Surrogate-model predictions for real and hypothetical materials (not first-principles results).

crystal	theory	remark	n-type barrier height [eV]
HfW2(100)/Mg2Sn(111)	ML-r2SCAN+rVV10 with HSE06 band edges	this method failed a lab check	0.03